ML-r2SCAN predicts that Ba3Ca21Mg7PtO32 [Cc] has a predicted Eg of 1.98 eV.